Surrogate-model predictions

surrogate r2SCAN+rVV10 run on film of PdTe(0001) (P6₃/mmc) on TbMg(110) (Pm-3m) finished: work of separation = 2.7 J/m²
surrogate r2SCAN+rVV10 run on Pm-3m YbIn(111) on P42/mnm RuO2(110) finished: work of separation = 3.1 J/m²
surrogate r2SCAN+rVV10 run on film of AlP(100) (F-43m) on TaVO₅(100) (Pnma) finished: work of separation = 1.3 J/m²
surrogate r2SCAN+rVV10 run on film of InI(010) (Cmcm) on Ga₄GeO₈(20-1) (C2/m) finished: work of separation = 0.4 J/m²
surrogate r2SCAN+rVV10 run on film of PdSi(101) (Pnma) on MoO₂(100) (P4₂/mnm) finished: work of separation = 1.1 J/m²
surrogate r2SCAN+rVV10 run on film of Ti₆Ge₅(011) (Ibam) on ZrAl₃(101) (I4/mmm) finished: work of separation = 3 J/m²
surrogate r2SCAN+rVV10 run on film of TaRu(111) (P4/mmm) on ZnGeP₂(110) (I-42d) (remark: this method failed a lab check: work of separation) finished: work of separation = 3.1 J/m²
surrogate r2SCAN+rVV10 run on Fd-3m LuRh2(110) on Fm-3m ZrB12(110) finished: work of separation = 5 J/m²
surrogate r2SCAN+rVV10 run on La(111)/ZnO(11−20) (remark: this method failed a lab check: a work of adhesion's change between two substrates) finished: work of separation = 2.3 J/m²
surrogate r2SCAN+rVV10 run on film of Co₂FeAl(110) (Fm-3m) on CdSnP₂(110) (I-42d) (remark: this method failed a lab check: work of separation) finished: work of separation = 2.5 J/m²
surrogate r2SCAN+rVV10 run on film of Li(110) (Im-3m) on SnO₂(100) (P4₂/mnm) (remark: this method failed a lab check: work of separation) finished: work of separation = 3 J/m²
surrogate r2SCAN+rVV10 run on film of Ta₂B(211) (I4/mcm) on CsF(100) (Fm-3m) (remark: this method failed a lab check: work of separation) finished: work of separation = 0.8 J/m²
surrogate r2SCAN+rVV10 run on R-3c LaCuO3(11-20) on I41/amd HfSiO4(101) (remark: this method failed a lab check: work of separation) finished: work of separation = 1.4 J/m²
surrogate r2SCAN+rVV10 run on Imm2 Cu2GeTe3(010) on P-3m1 CaMg2Sb2(10-11) (remark: this method failed a lab check: work of separation) finished: work of separation = 0.4 J/m²
surrogate r2SCAN+rVV10 run on P4/mbm Mo3B2(110) on P6/mmm NbB2(10-11) finished: work of separation = 5.4 J/m²
surrogate r2SCAN+rVV10 run on film of YPt₂(110) (Fd-3m) on HfW₂(110) (Fd-3m) finished: work of separation = 5.1 J/m²